Neural-network predictions (not calculations)

We ran ML-r2SCAN on SrAgGa6 in P4/mmm and found that its hydrostatic bulk modulus is 64 GPa.
When Be2HfO4 in C222 is calculated with ML-r2SCAN, the hydrostatic bulk modulus is 202 GPa.
When HfVMn2 in P4/mmm is calculated with ML-r2SCAN, the hydrostatic bulk modulus is 75 GPa.
We ran ML-r2SCAN+rVV10 on Sr3CaSe4 in Cmmm and found that its hydrostatic bulk modulus is 48 GPa.
We ran ML-r2SCAN+rVV10 on C11H13V3O9Zn in P-1 and found that its hydrostatic bulk modulus is 19 GPa.
We ran ML-r2SCAN on W4CoGa in P4/mmm and found that its hydrostatic bulk modulus is 263 GPa.
When CaY8CuRh14 in P3m1 is calculated with ML-r2SCAN, the hydrostatic bulk modulus is 138 GPa.
When Sc2HfSn in P4/mmm is calculated with ML-r2SCAN, the hydrostatic bulk modulus is 80 GPa.